Surrogate-model predictions

Q: What does ML-predicted HSE give for the (Mnᵢ–Sb_Al) defect complex in sapphire (aluminum oxide)?
A: The pair binding energy (energy released on pairing) for neutral pair from neutral constituents is 1.02 eV.